# Approximate values from a learned model for possibly hypothetical materials

Nb₃Hf/a-Al₂O₃ gate stack, interfacial oxygen 4.5 nm⁻²; ML-DFT-r2SCAN (remark: a learned potential made the glass); unrelaxed W_ad 2.59 J/m²
CdSi3 on amorphous Al2O3; ML-DFT-r2SCAN (remark: a learned potential made the glass); unrelaxed W_ad 1.20 J/m²
crystalline ScPt/a-HfO₂ gate stack; ML-DFT-r2SCAN (remark: a learned potential made the glass); unrelaxed W_ad 3.63 J/m²
crystalline Mo₃Ta/a-HfO₂ gate stack, interfacial oxygen 4.5 nm⁻²; ML-DFT-r2SCAN (remark: a learned potential made the glass); unrelaxed W_ad 2.98 J/m²
Hf3Sc on amorphous Al2O3 with 2 O/nm² between them; ML-DFT-r2SCAN (remark: a learned potential made the glass); unrelaxed W_ad 3.70 J/m²
largely disordered Lu₃Tl/a-SiO₂ gate stack; ML-DFT-r2SCAN (remark: a learned potential made the glass); unrelaxed W_ad 3.46 J/m²
Mo3Ni on amorphous HfO2; ML-DFT-r2SCAN (remark: a learned potential made the glass); unrelaxed W_ad 2.60 J/m²
PdTi/a-Al₂O₃ gate stack; ML-DFT-r2SCAN (remark: a learned potential made the glass); unrelaxed W_ad 2.48 J/m²
MgW/a-SiO₂ gate stack; ML-DFT-r2SCAN (remark: a learned potential made the glass); unrelaxed W_ad 1.33 J/m²
GaY/a-Al₂O₃ gate stack; ML-DFT-r2SCAN (remark: a learned potential made the glass); unrelaxed W_ad 2.74 J/m²
Pb₃Y/a-Al₂O₃ gate stack; ML-DFT-r2SCAN (remark: a learned potential made the glass); unrelaxed W_ad 0.89 J/m²
largely disordered LaTc on amorphous Al2O3; ML-DFT-r2SCAN (remark: a learned potential made the glass); unrelaxed W_ad 3.35 J/m²
InTc/a-Al₂O₃ gate stack; ML-DFT-r2SCAN (remark: a learned potential made the glass); unrelaxed W_ad 0.45 J/m²
crystalline RuC/a-ZrO₂ gate stack; ML-DFT-r2SCAN (remark: a learned potential made the glass); unrelaxed W_ad 1.98 J/m²
Sr₃Au/a-ZrO₂ gate stack; ML-DFT-r2SCAN (remark: a learned potential made the glass); unrelaxed W_ad 2.65 J/m²
Ir₃Nb/a-SiO₂ gate stack; ML-DFT-r2SCAN (remark: a learned potential made the glass); unrelaxed W_ad 1.08 J/m²
crystalline IrPd/a-HfSiO₄ gate stack; ML-DFT-r2SCAN (remark: a learned potential made the glass); unrelaxed W_ad 0.74 J/m²
largely disordered Zn₃Al/a-HfO₂ gate stack; ML-DFT-r2SCAN (remark: a learned potential made the glass); unrelaxed W_ad 1.61 J/m²
AlBe/a-HfO₂ gate stack; ML-DFT-r2SCAN (remark: a learned potential made the glass); unrelaxed W_ad 2.55 J/m²
TaPt/a-Al₂O₃ gate stack, interfacial oxygen 2 nm⁻²; ML-DFT-r2SCAN (remark: a learned potential made the glass); unrelaxed W_ad 2.62 J/m²
TlCa/a-HfSiO₄ gate stack, interfacial oxygen 4.5 nm⁻²; ML-DFT-r2SCAN (remark: a learned potential made the glass); unrelaxed W_ad 2.25 J/m²
crystalline Ti/a-HfSiO₄ gate stack, interfacial oxygen 4.5 nm⁻²; ML-DFT-r2SCAN (remark: a learned potential made the glass); unrelaxed W_ad 2.65 J/m²
AlSn/a-ZrO₂ gate stack; ML-DFT-r2SCAN (remark: a learned potential made the glass); unrelaxed W_ad 1.61 J/m²
crystalline Ru3HfN4 on amorphous Al2O3; ML-DFT-r2SCAN (remark: a learned potential made the glass); unrelaxed W_ad 1.60 J/m²
Sn₃Ir/a-HfO₂ gate stack, interfacial oxygen 2 nm⁻²; ML-DFT-r2SCAN (remark: a learned potential made the glass); unrelaxed W_ad 1.43 J/m²
Pb₃Cr/a-HfO₂ gate stack; ML-DFT-r2SCAN (remark: a learned potential made the glass); unrelaxed W_ad 0.38 J/m²
PdBe/a-ZrO₂ gate stack; ML-DFT-r2SCAN (remark: a learned potential made the glass); unrelaxed W_ad 2.32 J/m²
crystalline Ti₃WN₄/a-Al₂O₃ gate stack; ML-DFT-r2SCAN (remark: a learned potential made the glass); unrelaxed W_ad 1.40 J/m²
Tl₃Hf/a-ZrO₂ gate stack; ML-DFT-r2SCAN (remark: a learned potential made the glass); unrelaxed W_ad 1.32 J/m²
crystalline HfWN₂/a-SiO₂ gate stack; ML-DFT-r2SCAN (remark: a learned potential made the glass); unrelaxed W_ad 0.70 J/m²
HfMn/a-HfO₂ gate stack, interfacial oxygen 2 nm⁻²; ML-DFT-r2SCAN (remark: a learned potential made the glass); unrelaxed W_ad 3.72 J/m²
Hf₃W/a-HfO₂ gate stack; ML-DFT-r2SCAN (remark: a learned potential made the glass); unrelaxed W_ad 3.78 J/m²